# Estimates from a network trained on simulations for materials that may not exist

## amorphous Ca25.2Al19.8O55
ML-r2SCAN results
remark: a learned potential made the glass
low-frequency dielectric constant: 11

## amorphous La51W37K12 oxide
ML-r2SCAN results
remark: a learned potential made the glass
low-frequency dielectric constant: 16

## amorphous In20.1Sn10.2Ga5.7Al1.9O62
ML-r2SCAN results
remark: a learned potential made the glass
low-frequency dielectric constant: 15

## amorphous Te19Zr14.3O66.7
ML-r2SCAN results
remark: a learned potential made the glass
low-frequency dielectric constant: 18